P42/mnm SnO2(100) on I-42d AgGaTe2(110) by ML-r2SCAN+rVV10 (remark: this method failed a lab check) → ideal work of separation (W_sep) 0.7 J/m^2